Surrogate-model predictions

Calculations on interstitial Li next to interstitial Ni in 4H-SiC (P63mc) with estimated HSE06 yield a stabilization energy of the pair in Li_i(+1) + Ni_i(-1) → Li_i–Ni_i(0) of 1.17 eV.

With surrogate HSE06, we obtain for Fe at a Ga site paired with a Co_i interstitial in beta-Ga2O3 (C2/m) a binding energy (Fermi level at the host's own trapped hole's level) of -0.3 eV.

Calculations on one Sc atom in place of a host Al atom in the first coordination shell of O at an interstitial site in theta-Al2O3 (C2/m) with estimated HSE06 yield a pair binding energy at total charge 0 of 0.4 eV.

Calculations on the Al_Si-Cu_i complex in hafnon, HfSiO4 with ML-estimated HSE06 yield a binding energy (positive if they attract) (Al_Si(-1) + Cu_i(+1) → Al_Si–Cu_i(0)) of 0.69 eV.

Calculations on a nearest-neighbor pair of interstitial K and a S atom occupying an O site in monoclinic HfO2 (P21/c) with ML-estimated HSE06 yield a binding energy of the -1 complex of 0.51 eV.

With ML-predicted HSE06, we obtain for an extra, interstitial Cr atom beside a Hf_Si substitution in α-quartz SiO2 a binding energy (positive if they attract) (Hf_Si(0) + Cr_i(0) → Hf_Si–Cr_i(0)) of 0.61 eV.

With ML-predicted HSE06, we obtain for a nearest-neighbor pair of a Li_i interstitial and C at a N site in beta-Si3N4 a neutral-state association energy of 4.17 eV.

Calculations on the Cd_Mg-Cl_O complex in rock-salt MgO with ML-predicted HSE06 yield a pair binding energy at total charge +2 of -0.27 eV.

Calculations on substitutional Ga on the La sublattice next to a Si_La substitution in hexagonal La2O3 (P-3m1) with ML-predicted HSE06 yield a complex binding energy, Ga_La(0) + Si_La(+1) → Ga_La–Si_La(+1) of 0.41 eV.

With ML-HSE06, we obtain for Sb on Hf's site next to interstitial K in Hf0.5Zr0.5O2 in hafnia's polar orthorhombic form, with Hf and Zr in alternate (001) planes a binding energy (attraction positive) for Sb_Hf(+1) + K_i(+1) → Sb_Hf–K_i(+2) of 0.02 eV.

Calculations on the nearest-neighbour pair of an extra Na atom between lattice sites and Se substituting for Si in diamond cubic Si (Fd-3m) with estimated HSE06 yield a complex binding energy for total charge +1 of 0.48 eV.

Calculations on Re at a Zr site next to a N_i interstitial in monoclinic ZrO2 (P21/c) with surrogate HSE06 yield a complex binding energy for total charge +4 of -0.21 eV.